Estimated by a model fitted to DFT

Q: What does ML-estimated DFT-r2SCAN give for Si_i migration in boron monoarsenide [F-43m, cubic] (zinc-blende, q = +2)?
A: The migration barrier is 1.57 eV.

Q: What does ML-DFT-r2SCAN give for diffusion of the O_Te-V_Te complex in cadmium(II) telluride [F-43m, cubic] (zinc-blende, q = -2)?
A: The migration barrier is 1.77 eV.

Q: What does surrogate DFT-r2SCAN give for As_i migration in zirconium orthosilicate [I41/amd, tetragonal] (zircon-type, q = +3)?
A: The migration barrier is 1.32 eV.

Q: What does surrogate DFT-HSE06 give for diffusion of the Y_Be-V_Be complex in beryllia [P63mc, hexagonal] (wurtzite, q = -1)?
A: The migration barrier is 2.53 eV.

Q: What does surrogate DFT-r2SCAN give for diffusion of the As_Se-V_Se complex in zinc(II) selenide [F-43m, cubic] (zinc-blende, q = +1)?
A: The migration barrier is 1.68 eV.

Task: estimate the surrogate DFT-HSE06 result for Ni migration by the interstitial mechanism in HfO2 [P21/c] (monoclinic, charge +1).
Answer: migration barrier 2.66 eV

Q: What does ML-DFT-r2SCAN give for Ta_i migration in gallium(III) arsenide [F-43m, cubic] (zinc-blende, q = +5)?
A: The migration barrier is 2.38 eV.

Q: What does surrogate DFT-r2SCAN give for W_i migration in carborundum [P63mc, hexagonal] (4H, q = +2)?
A: The migration barrier is 2.68 eV.

Q: What does ML-predicted DFT-r2SCAN give for interstitial vanadium diffusion in gallium(III) antimonide [F-43m, cubic] (zinc-blende, q = 0)?
A: The migration barrier is 0.92 eV.

Task: estimate the ML-DFT-HSE06 result for Co migration by the interstitial mechanism in LaAlO3 [R-3c] (rhombohedral, charge 0).
Answer: migration barrier 1.31 eV

Task: estimate the surrogate DFT-r2SCAN result for Ga_i migration in strontium titanium oxide [I4/mcm, tetragonal] (tetragonal, q = +1).
Answer: migration barrier 0.89 eV

Task: estimate the surrogate DFT-r2SCAN result for diffusion of the Zn_Ti-V_Ti complex in titania [P42/mnm, tetragonal] (rutile, q = -6).
Answer: migration barrier 1.58 eV

Task: estimate the estimated DFT-r2SCAN result for Ga migration by the interstitial mechanism in HfSiO4 [I41/amd] (zircon-type, charge -1).
Answer: migration barrier 0.44 eV

Q: What does surrogate DFT-r2SCAN give for N_i migration in aluminium arsenide [F-43m, cubic] (zinc-blende, q = +1)?
A: The migration barrier is 1.63 eV.

Q: What does ML-predicted DFT-HSE06 give for diffusion of the P_O-V_O complex in indium sesquioxide [Ia-3, cubic] (bixbyite, q = +1)?
A: The migration barrier is 2.2 eV.

Q: What does estimated DFT-HSE06 give for Pd migration by the interstitial mechanism in ZrO2 [P42/nmc] (tetragonal, charge +1)?
A: The migration barrier is 1.8 eV.

Task: estimate the estimated DFT-r2SCAN result for diffusion of the Mo_Si-V_Si complex in nickel monosilicide [Pnma, orthorhombic] (orthorhombic).
Answer: migration barrier 1.79 eV

Q: What does ML-DFT-r2SCAN give for Co_i migration in disilicon dinitride oxide [Cmc21, orthorhombic] (orthorhombic, q = +3)?
A: The migration barrier is 0.6 eV.

Q: What does ML-predicted DFT-r2SCAN give for Cr_i migration in elemental silicon [Fd-3m, cubic] (diamond-cubic, q = +1)?
A: The migration barrier is 0.79 eV.

Task: estimate the estimated DFT-r2SCAN result for Al migration by the interstitial mechanism in InP [F-43m] (zinc-blende, charge +1).
Answer: migration barrier 1.27 eV

Task: estimate the surrogate DFT-r2SCAN result for Bi_i migration in aluminium oxide [R-3c, rhombohedral] (corundum, q = +2).
Answer: migration barrier 2.5 eV

Q: What does surrogate DFT-HSE06 give for Cr_i migration in gallium(III) nitride [P63mc, hexagonal] (wurtzite, q = +2)?
A: The migration barrier is 1.51 eV.

Q: What does ML-DFT-HSE06 give for Al_i migration in gallia [C2/m, monoclinic] (β-phase, q = +1)?
A: The migration barrier is 1.29 eV.

Task: estimate the ML-predicted DFT-r2SCAN result for B_i migration in dicopper oxide [Pn-3m, cubic] (cuprite, q = +1).
Answer: migration barrier 0.9 eV

Q: What does ML-DFT-HSE06 give for Te_i migration in molybdenum(IV) sulfide [P63/mmc, hexagonal] (bulk 2H, q = +2)?
A: The migration barrier is 1.19 eV.

Q: What does estimated DFT-r2SCAN give for diffusion of the Nb_Si-V_Si complex in titanium disilicide [Fddd, orthorhombic] (C54)?
A: The migration barrier is 1.59 eV.

Task: estimate the ML-DFT-HSE06 result for Ta migration by the interstitial mechanism in Ge [Fd-3m] (diamond-cubic, charge +2).
Answer: migration barrier 1.73 eV

Task: estimate the estimated DFT-HSE06 result for diffusion of the As_Al-V_Al complex in aluminium nitride [P63mc, hexagonal] (wurtzite, q = -1).
Answer: migration barrier 3.16 eV

Q: What does surrogate DFT-r2SCAN give for Cu migration by the interstitial mechanism in HfZrO4 [Pc] (ordered ferroelectric, charge +1)?
A: The migration barrier is 1.16 eV.

Q: What does ML-estimated DFT-r2SCAN give for Hf_i migration in ordered In0.5Ga0.5As [P-4m2, tetragonal] (ordered zinc-blende, q = +1)?
A: The migration barrier is 1.26 eV.

Task: estimate the ML-predicted DFT-r2SCAN result for diffusion of the N_Ta-V_Ta complex in tantalum metal [Im-3m, cubic] (bcc).
Answer: migration barrier 1.26 eV

Q: What does ML-DFT-HSE06 give for Sb migration by the interstitial mechanism in GeO2 [P3121] (α-quartz, charge +1)?
A: The migration barrier is 0.81 eV.